Compound, Theory, Remark, Electron barrier from the first layer into the second [eV]
Zn0.375Cd0.625Se/In0.25Al0.75P on AlP0.3125Sb0.6875(001), ML-HSE06 + SOC, this method failed a lab check, 0.38
In0.1875Ga0.8125As/Hg0.4375Zn0.5625S0.4375Se0.5625 on GaAs(001), ML-HSE06 + SOC, this method failed a lab check, -0.51
interface of InxGa1−xAs (x = 0.5) with GaAs grown on In0.3125Al0.6875As(001), ML-HSE06 + SOC, this method failed a lab check, 0.26
interface of InxGa1−xAs (x = 0.5625) with Zn0.5Cd0.5S0.125Se0.4375Te0.4375 grown on InP0.5625Sb0.4375(001), ML-HSE06 + SOC, this method failed a lab check, 0.70
interface of ZnS0.3125Se0.1875Te0.5 with ZnS1−xTex (x = 0.75) grown on GaAs(001), ML-HSE06 + SOC, this method failed a lab check, 0.08
Hg0.1875Mg0.8125Te/Cd0.25Mg0.75Te on MgTe(001), ML-HSE06 + SOC, this method failed a lab check, 0.32
interface of Si1−xGex (x = 0.96875) with GaAs1−xSbx (x = 0.25) grown on GaAs(110), ML-HSE06 + SOC, this method failed a lab check, 0.07
Al0.3125Ga0.6875Sb/In0.75Ga0.25As on GaSb(110), ML-HSE06 + SOC, this method failed a lab check, -1.27
interface of CdSe with InAs grown on GaSb(001), ML-HSE06 + SOC, this method failed a lab check, -0.31
interface of Si with In0.1875Al0.5Ga0.3125P grown on In0.0625Al0.9375As(001), ML-HSE06 + SOC, this method failed a lab check, 0.56
interface of InP with GaAs1−xPx (x = 0.875) grown on GaP(001), ML-HSE06 + SOC, this method failed a lab check, 0.53
interface of InxGa1−xAs (x = 0.5625) with ZnS1−xTex (x = 0.25) grown on GaAs(110), ML-HSE06 + SOC, this method failed a lab check, 0.44
interface of Si1−xGex (x = 0.28125) with Si0.5Ge0.375Sn0.125 grown on Si(001), ML-HSE06 + SOC, this method failed a lab check, 0.00
interface of InxGa1−xAs (x = 0.75) with Hg0.375Zn0.125Cd0.5Se0.5625Te0.4375 grown on InSb(001), ML-HSE06 + SOC, this method failed a lab check, 0.38
GaAs0.5Sb0.5/AlAs0.1875Sb0.8125 on InP(001), ML-HSE06 + SOC, this method failed a lab check, 0.36
In0.125Ga0.875As/GaAs0.9375P0.0625 on InP(001), ML-HSE06 + SOC, this method failed a lab check, 0.14
interface of InAs with InAs1−xPx (x = 0.8125) grown on GaSb(110), ML-HSE06 + SOC, this method failed a lab check, 0.22
interface of In0.9375Ga0.0625P0.4375Sb0.5625 with AlxGa1−xSb (x = 0.5625) grown on GaSb(110), ML-HSE06 + SOC, this method failed a lab check, 0.81
In0.1875Ga0.8125As0.0625Sb0.9375/InAs0.1875P0.8125 on GaSb(110), ML-HSE06 + SOC, this method failed a lab check, -0.57
interface of InxGa1−xAs (x = 0.1875) with In0.125Al0.3125Ga0.5625As0.625P0.375 grown on GaAs(001), ML-HSE06 + SOC, this method failed a lab check, 0.52
In0.125Al0.3125Ga0.5625N/AlP on ZnO(0001), ML-HSE06 + SOC, this method failed a lab check, -0.15
interface of Si1−xGex (x = 0.875) with Si1−xGex (x = 0.28125) grown on Si0.5Ge0.5(001), ML-HSE06 + SOC, this method failed a lab check, -0.41
interface of In0.5Al0.5As0.9375Sb0.0625 with Al0.3125Ga0.6875As0.4375Sb0.5625 grown on In0.875Al0.125As(001), ML-HSE06 + SOC, this method failed a lab check, 0.25
interface of In0.125Al0.3125Ga0.5625As with Si1−xGex (x = 0.59375) grown on Ge(110), ML-HSE06 + SOC, this method failed a lab check, -0.25
In0.3125Ga0.6875As0.75Sb0.25/CdS0.6875Se0.3125 on GaAs(001), ML-HSE06 + SOC, this method failed a lab check, -0.37
interface of GaAs0.125P0.625Sb0.25 with Al0.0625Ga0.9375As0.5Sb0.5 grown on InP(001), ML-HSE06 + SOC, this method failed a lab check, -0.01
interface of Al0.125Ga0.875As0.8125P0.1875 with GaAs1−xPx (x = 0.9375) grown on In0.125Ga0.875P(001), ML-HSE06 + SOC, this method failed a lab check, -0.05
interface of InP with Hg0.125Zn0.125Mg0.75S0.6875Se0.3125 grown on GaAs(001), ML-HSE06 + SOC, this method failed a lab check, 0.24
interface of GaP1−xSbx (x = 0.6875) with In0.4375Al0.5625As0.75Sb0.25 grown on InAs(001), ML-HSE06 + SOC, this method failed a lab check, 0.06
interface of Si1−xGex (x = 0.875) with Si1−xGex (x = 0.90625) grown on Si(110), ML-HSE06 + SOC, this method failed a lab check, 0.00
interface of InxGa1−xAs (x = 0.625) with In0.5Al0.5As0.875Sb0.125 grown on GaSb(001), ML-HSE06 + SOC, this method failed a lab check, 0.58
interface of Zn0.375Mg0.625S0.9375Te0.0625 with Hg0.0625Zn0.9375S0.5625Te0.4375 grown on GaAs(001), ML-HSE06 + SOC, this method failed a lab check, -0.20